Surrogate-model predictions

crystal	space group	case	functional	result
baddeleyite-type HfO2	-	nearest-neighbour pair of substitutional Ti on the Hf site and an interstitial K atom	ML-HSE06	defect-pair binding energy for Ti_Hf(-2) + K_i(+1) → Ti_Hf–K_i(-1) 1.14 eV
sapphire (Al2O3)	-	Ga on O's site next to Zr on Al's site	ML-HSE06	fixed-charge binding energy for Ga_O(+3) + Zr_Al(+1) → Ga_O–Zr_Al(+4) -0.7 eV
diamond cubic Si	Fd-3m	Cl_Si-Zn_Si complex	surrogate HSE06	association energy for Cl_Si(+2) + Zn_Si(-1) → Cl_Si–Zn_Si(+1) 3.21 eV
cuprite (Cu2O)	-	Cd_Cu-Y_Cu pair	ML-predicted HSE06	pair binding energy (Cd_Cu(+1) + Y_Cu(+2) → Cd_Cu–Y_Cu(+3)) -0.75 eV
α-quartz GeO2	P3121	Nb occupying one Ge site immediately neighbouring a single P atom replacing Ge	ML-predicted HSE06	binding energy at E_F = the conduction band's bottom 0.98 eV
MgO	Fm-3m	Zr_Mg-H_i pair	surrogate HSE06	complex binding energy with E_F at the conduction band's bottom 0.75 eV
monoclinic ZrO2	-	B_Zr-K_Zr complex	estimated HSE06	energy lowering upon pairing, B_Zr(-1) + K_Zr(+1) → B_Zr–K_Zr(0) 2.36 eV
hexagonal La2O3	-	W atom occupying a La site paired with a Fe_i interstitial	surrogate HSE06	charge-conserving binding energy for W_La(-3) + Fe_i(0) → W_La–Fe_i(-3) 1.34 eV
bixbyite Y2O3	-	nearest-neighbour configuration of the Ca-on-Y substitution and one Be atom in an interstitial position	ML-estimated HSE06	binding energy (positive if they attract) (Ca_Y(0) + Be_i(+2) → Ca_Y–Be_i(+2)) 0.38 eV
zinc(II) oxide	-	defect pair of interstitial vanadium and a germanium dopant on a zinc site	estimated HSE06	pairing energy (Ge_{Zn}^2+ + vanadium_{i}^2+ -> (Ge_{Zn}-vanadium_{i})^4+, positive if bound) -1.54 eV
rutile SnO2	-	F_O substitutional defect directly beside the B-on-Sn substitution	ML-HSE06	binding energy (positive if they attract) (between neutral defects) 3.1 eV
4H-SiC	-	one Cu atom in an interstitial position and one Ga atom in place of a host Si atom side by side	ML-estimated HSE06	Fermi-level-dependent binding energy at mid-gap 0.8 eV
α-quartz SiO2	-	silicon vacancy beside bromine on the oxygen site	surrogate HSE06	charge-neutral pair binding energy 8.62 eV
ZnTe	F-43m	Se_Te-H_i pair	ML-predicted HSE06	binding energy (positive if they attract) (Fermi level at the conduction band's bottom) 0.35 eV
germanium	-	nearest-neighbour configuration of substitutional Ru on the Ge site and As at a site normally held by Ge	ML-HSE06	complex binding energy, As_Ge(+1) + Ru_Ge(+1) → As_Ge–Ru_Ge(+2) -0.04 eV
HfZrO4	Pc	H_i interstitial beside Zr at an O site, an ordered alloy	ML-HSE06	binding energy with the Fermi level at the conduction band's bottom 0.68 eV
monoclinic Ga2O3	-	N on O's site next to interstitial O	ML-estimated HSE06	binding energy in the neutral charge state 0.65 eV
zircon, ZrSiO4	-	nearest-neighbor pair of a Sc atom occupying a Si site and P on the Si site	estimated HSE06	reaction energy gain for P_Si(+1) + Sc_Si(+1) → P_Si–Sc_Si(+2) 0 eV
bixbyite In2O3	-	La on In's site next to Zr on In's site	ML-HSE06	E_B (neutral) 0.12 eV
Si2N2O	Cmc21	extra Ni atom between lattice sites directly beside the H_i defect	ML-HSE06	neutral binding energy 1.06 eV
anatase TiO2	-	Mg_Ti-Mo_Ti complex	ML-predicted HSE06	defect-pair binding energy for Mg_Ti(+1) + Mo_Ti(+2) → Mg_Ti–Mo_Ti(+3) -0.01 eV
β-Si3N4	-	one B atom in place of a host Si atom adjacent to Be substituting for Si	ML-estimated HSE06	Fermi-level-dependent binding energy at the valence band's top 1.1 eV
cubic BN	-	Lu on B's site next to Mg on B's site	estimated HSE06	binding energy (positive if they attract) (Lu_B(+1) + Mg_B(0) → Lu_B–Mg_B(+1)) 1.36 eV
zinc-blende AlAs	F-43m	C_i-Cl_i complex	estimated HSE06	binding energy for E_F pinned at mid-gap 1.19 eV